# A fitted model's guesses for real and hypothetical materials

ML-r2SCAN on a learned potential's paths run on GaCaAs (space group Cmcm), gallium hopping between interstitial positions, path: the easiest finished: Em = 0.44 eV
ML-r2SCAN on a learned potential's paths run on ordered Be3AlSn3Sb2.5P4.5 (space group P3), migration of the beryllium vacancy, ion charge: 2, path: the easiest finished: Em = 1.97 eV
ML-r2SCAN on a learned potential's paths run on TiSr2O4 (space group Pbam), migration of the oxygen vacancy, ion charge: -2, path: the easiest finished: Em = 0.44 eV
ML-r2SCAN+rVV10 on a learned potential's paths run on As2O5 (space group P2_1/m), migration of the oxygen vacancy, ion charge: -2, path: the easiest finished: Em = 1.09 eV
ML-r2SCAN+rVV10 on a learned potential's paths run on GaCaSbSe (space group R3m), selenium hopping between interstitial positions, path: the easiest finished: Em = 0.50 eV
ML-r2SCAN+rVV10 on a learned potential's paths run on Bi4Te4SeS (space group I-4), Bi migration by the interstitial mechanism, charge: 3, path: the easiest finished: Em = 0.84 eV
ML-r2SCAN on a learned potential's paths run on RbBCl4 (space group Pnma), migration of the rubidium vacancy, ion charge: 1, path: the easiest finished: Em = 0.50 eV
ML-r2SCAN on a learned potential's paths run on Ba2AlNbO6 (space group Fm-3m), Ba migration by the vacancy mechanism, charge: 2, path: the easiest finished: Em = 4.68 eV
ML-r2SCAN on a learned potential's paths run on CuMgO2 (space group P4/mmm), migration of the magnesium vacancy, ion charge: 2, path: the easiest finished: Em = 1.52 eV
ML-r2SCAN on a learned potential's paths run on GaTaO4 (space group Pbcn), Ga migration by the vacancy mechanism, charge: 3, path: the easiest finished: Em = 1.90 eV
ML-r2SCAN on a learned potential's paths run on ordered RbMg0.5Zn0.5F3 (space group Fm-3m), migration of the fluorine vacancy, ion charge: -1, path: the easiest finished: Em = 0.43 eV
ML-r2SCAN on a learned potential's paths run on KAc2TaO6 (space group C2/m), K migration by the vacancy mechanism, charge: 2, path: the easiest finished: Em = 0.76 eV